Rough figures, taken from calculations and perturbed at random

{"formula": "GaInAs2", "sg": "P-4m2", "case": "interstitial Al (Al_i) diffusion, ordered zinc-blende, 3+ charge state", "xc": "approximate hybrid DFT (HSE06)", "migration energy in the (0 0 1) plane [eV]": 1.43}
{"formula": "lithium metatantalate", "sg": "R3c", "case": "C–vacancy pair moving on the O sublattice, rhombohedral, neutral charge state", "xc": "approximate DFT (r2SCAN)", "remark": "The lowest form's or the saddle's largest moves, in the smaller cell and then in HSE06, add up to over 0.8 Å, so HSE06's value is less sure", "migration energy in the (0 0 1) plane [eV]": 1.84}